Estimated by a model fitted to DFT

Within surrogate HSE06, the P_Ga-V_Ga complex in GaSb-I is found to have a complex binding energy with E_F at the conduction band's bottom of 0.73 eV.

Be on Ga's site next to O on P's site in 3C-GaP was studied in ML-estimated HSE06, where its binding energy for E_F pinned at the valence band's top equals 0.91 eV.